Rough figures, taken from calculations and perturbed at random.

The approximate r2SCAN substitutional impurity energy on the arsenic site in the bulk region of GaAs, referenced to the principal interface site for the AlAs/GaAs(001) heterojunction with an interfacial N_As defect (1.56×10¹⁴ cm⁻²) is about 1.2 eV.
Approximate r2SCAN energy to transfer the dopant from the GaAs interior to the interface for Zn substituting for Ga or In at the In0.25Ga0.75As/GaAs(001) interface (1.56×10¹⁴ cm⁻²): about -0.1 eV.
Result for F on O's site next to Sc on Hf's site in HfO2 (Pca21), approximate r2SCAN level, transition level ε(2−/0) measured from the VBM: 4.60 eV.
With the approximate HSE06 functional, the binding energy (> 0 is attractive) for Fermi energy at the valence band edge for a pair made of Ga substituting for Si and the O interstitial (Ga_Si–O_i) in 4H-SiC works out to about 1.4 eV.
We consider P63/mmc Pt2Si3(0001) on P21/m MoTe2(001), for which the approximate r2SCAN+rVV10 work of separation is 0.62 J m-2.
Result for the boron dopant replacing germanium at site 6 of plane 1, next to 1 Ti, 1 Ge and 2 Si atoms, in an amorphous Ti0.50(Si,Ge)0.50 contact to Si0.5Ge0.5 (wide sample 6), approximate r2SCAN (VASP, relaxed) level, segregation energy ΔE_seg vs. bulk: 0.29 eV.
